1. YCuGeTe3 [P21/c]: ML-r2SCAN average electron effective mass 0.43 mₑ
2. Cs4Rb19Li3S3Br20 [Pmm2]: ML-r²SCAN+rVV10 average electron effective mass 0.44 mₑ
3. CdIn6Br8 [R-3]: ML-r²SCAN+rVV10 average electron effective mass 0.70 mₑ
4. PaHS2 [R3]: ML-r²SCAN+rVV10 average electron effective mass 10.2 mₑ
5. CaScAlS4 [Imma]: ML-r2SCAN average electron effective mass 0.36 mₑ
6. CaSrMo2O8 [I-4m2]: ML-r2SCAN average electron effective mass 1.18 mₑ
7. PtICl3 [C2/m]: ML-r²SCAN+rVV10 average electron effective mass 1.11 mₑ
8. NaMo2O4 [C2/c]: ML-r²SCAN+U average electron effective mass 8.8 mₑ
9. Li2AgGe2Br7 [Cm]: ML-r2SCAN average electron effective mass 0.50 mₑ
10. KMnTlCuO4 [P2/m]: ML-r²SCAN+U average electron effective mass 0.93 mₑ
11. C15H10I2O2 [P-1]: ML-r²SCAN+rVV10 average electron effective mass 5.4 mₑ
12. Hg3Mn2Ce4O14F2 [Imma]: ML-r²SCAN+U average electron effective mass 11.1 mₑ